Machine-learning estimates for materials that may not exist (not simulated directly)

Calculations on FeSeF6 [R-3] with ML-r²SCAN yield a maximum local spin magnetic moment μ<sub>spin</sub> within a sphere of 3.52 μ_B.
With ML-r²SCAN, we obtain for Ni<sub>2</sub>Ta<sub>5</sub>Ti<sub>5</sub>W<sub>2</sub> [No. 139] a maximum local spin magnetic moment μ<sub>spin</sub> within a sphere of 0.57 μ_B.
With ML-r²SCAN, we obtain for Ga<sub>3</sub>MnRh<sub>4</sub>Y<sub>2</sub> [No. 119] a maximum local spin magnetic moment μ<sub>spin</sub> within a sphere of 3.83 μ_B.
With ML-r²SCAN, we obtain for Sr2VCu2SeO8 [C2] a maximum local spin magnetic moment μ<sub>spin</sub> within a sphere of 0.61 μ_B.
With ML-r²SCAN, we obtain for Co<sub>4</sub>Hf<sub>5</sub>Nb<sub>2</sub>Zn<sub>3</sub>Zr<sub>4</sub> [No. 81] a maximum local spin magnetic moment μ<sub>spin</sub> within a sphere of 0.95 μ_B.
Calculations on Ti2CrMg [P4/mmm] with ML-r²SCAN yield a maximum local spin magnetic moment μ<sub>spin</sub> within a sphere of 1.79 μ_B.
Calculations on Ba<sub>6</sub>NiO<sub>12</sub>Ru<sub>2</sub> [No. 12] with ML-r²SCAN+U yield a maximum local spin magnetic moment μ<sub>spin</sub> within a sphere of 1.66 μ_B.
Calculations on In2CrSbO8 [Cmmm] with ML-r²SCAN+U yield a maximum local spin magnetic moment μ<sub>spin</sub> within a sphere of 0.90 μ_B.
With ML-r²SCAN, we obtain for InReSc<sub>2</sub>Ti<sub>2</sub> [No. 123] a maximum local spin magnetic moment μ<sub>spin</sub> within a sphere of 0.60 μ_B.
With ML-r²SCAN, we obtain for NiFeCoGe [P42/m] a maximum local spin magnetic moment μ<sub>spin</sub> within a sphere of 2.91 μ_B.
With ML-r²SCAN, we obtain for Mn2NiSi3 [Pmm2] a maximum local spin magnetic moment μ<sub>spin</sub> within a sphere of 2.22 μ_B.
With ML-r²SCAN, we obtain for Bi<sub>2</sub>O<sub>9</sub>V [No. 123] a maximum local spin magnetic moment μ<sub>spin</sub> within a sphere of 0.58 μ_B.
With ML-r²SCAN, we obtain for Co<sub>2</sub>Cr<sub>3</sub>Cu<sub>2</sub> [No. 160] a maximum local spin magnetic moment μ<sub>spin</sub> within a sphere of 2.42 μ_B.
Calculations on ZnVF6 [P-1] with ML-r²SCAN+U yield a maximum local spin magnetic moment μ<sub>spin</sub> within a sphere of 0.78 μ_B.
Calculations on Pd<sub>3</sub>Ru<sub>2</sub>Sn [No. 12] with ML-r²SCAN yield a maximum local spin magnetic moment μ<sub>spin</sub> within a sphere of 0.66 μ_B.
With ML-r²SCAN, we obtain for Co<sub>2</sub>In<sub>5</sub>Sc [No. 71] a maximum local spin magnetic moment μ<sub>spin</sub> within a sphere of 1.18 μ_B.
Calculations on HNi<sub>2</sub>O<sub>5</sub>P [No. 8] with ML-r²SCAN+U yield a maximum local spin magnetic moment μ<sub>spin</sub> within a sphere of 1.76 μ_B.
Calculations on Cu<sub>2</sub>PtSc<sub>3</sub> [No. 65] with ML-r²SCAN yield a maximum local spin magnetic moment μ<sub>spin</sub> within a sphere of 0.31 μ_B.
With ML-r²SCAN, we obtain for Y2Co2Sn2N [C2/m] a maximum local spin magnetic moment μ<sub>spin</sub> within a sphere of 1.15 μ_B.
Calculations on Al<sub>2</sub>FeMnRh<sub>2</sub>Ti<sub>2</sub> [No. 115] with ML-r²SCAN yield a maximum local spin magnetic moment μ<sub>spin</sub> within a sphere of 3.30 μ_B.
With ML-r²SCAN, we obtain for Al<sub>2</sub>B<sub>2</sub>Co<sub>3</sub> [No. 10] a maximum local spin magnetic moment μ<sub>spin</sub> within a sphere of 0.72 μ_B.
Calculations on Ca22Fe6BO32 [Pc] with ML-r²SCAN+U yield a maximum local spin magnetic moment μ<sub>spin</sub> within a sphere of 3.83 μ_B.
Calculations on CuNi<sub>2</sub>Y<sub>6</sub> [No. 71] with ML-r²SCAN yield a maximum local spin magnetic moment μ<sub>spin</sub> within a sphere of 0.10 μ_B.
With ML-r²SCAN, we obtain for Mn<sub>4</sub>NTa<sub>5</sub> [No. 123] a maximum local spin magnetic moment μ<sub>spin</sub> within a sphere of 0.67 μ_B.